Learned estimates of DFT results for known or invented materials (not calculations).

hexagonal Mo$_2$GaC(0001)/orthorhombic PbCl$_2$(001) interface / ML-r²SCAN+rVV10 with HSE06 band edges (remark: this method failed a lab check) / n-type barrier height: 0.90 eV
amorphous S$_{0.4}$Ge$_{0.37}$Si$_{0.23}$ / ML-r²SCAN+rVV10 (remark: a learned potential made the glass) / Young's modulus: 41.9 GPa
Na3MnI5 (I4/mcm) / ML-r²SCAN+U+rVV10 / estimated electronic band gap: 3.31 eV
Ba$_2$ZrCa (F$\bar{4}$3m, #216) / ML-r²SCAN / plasma frequency: 1.79 eV
MnCo$_2$Al$_2$B (P6$_3$/mmc, #194) / ML-r²SCAN / estimated electronic band gap: 0.00 eV
Fm-3m K2O(111) on P21/m V2O5(001) / ML-r²SCAN+rVV10 (remark: this method failed a lab check) / work of separation W$_{sep}$: 1.01 J m-2
LuSi–BeTe(001) interface / ML-r²SCAN / interface energy E$_{int}$: 0.07 J m-2
BiScO3/Ca0.5Pb0.5HfO3 on LaInO3(001) / an ML model of a dielectric-dependent hybrid+SOC (remark: this method failed a lab check) / E$_v$(BiScO$_3$) - E$_v$(Ca$_{0.5}$Pb$_{0.5}$HfO$_3$): -0.24 eV
(N2H5)(N5) (P21/c), (001) surface / ML-r²SCAN / ionization energy: 6.55 eV
Ca$_2$Sn (Pnma, #62) / ML-r²SCAN+rVV10 / average lattice thermal conductivity κ$_L$ at 300 K without isotope scattering (Boltzmann transport equation, r2SCAN): 1.68 W m⁻¹ K⁻¹
MgNiSnO(PO$_4$)$_2$ (Pnma, #62), (001) face / ML-r²SCAN+U+rVV10 / surface energy γ: 1.14 J m-2
tetragonal Ti$_5$Si$_4$(100)/hexagonal YCuO$_2$(11$\bar{2}$0) interface / ML-r²SCAN+rVV10 with HSE06 band edges (remark: this method failed a lab check) / n-type barrier height: 1.51 eV